README: all listed values are machine-learned estimates of what the stated method would give and should not be cited as calculations or measurements. Some random noise has been added.

The neutral complex binding energy obtained with ML-predicted HSE06 for Bi occupying one S site and one O atom in place of a host S atom on neighbouring sites in ZnS (F-43m) is -0.1 eV.
The value we adopt for the ML-predicted r2SCAN interface segregation energy of a substitutional Sn atom at the plane of contact between TaNi3 and Si(001) (remark: an idealized interface) is -0.52 eV.
When the Ir(111)/wolframite-type MgWO4(010) interface with a sheet density of 1.4e15 B atoms per cm² (remark: not checked against measurements) is treated with ML-predicted r2SCAN, the relaxed work of separation (impurity left on the energetically preferred surface) is about 1.3 J/m².
According to ML-predicted r2SCAN+rVV10, the work of separation (relaxed separated slabs minus the joined interface, per unit area, with the impurity on its preferred side) for Y(0001) on HfO2(210) (polar orthorhombic hafnia structure) with 1 ML of N where the two meet (remark: this method failed a lab check: a work of adhesion's change between two substrates) equals 2.4 J/m².
In the case of the Ni_Si substitutional defect and Ta substituting for Si side by side in SiGe (F-43m), the binding energy (cost of moving the two defects far apart, all species neutral) from ML-predicted HSE06 is 1.8 eV.
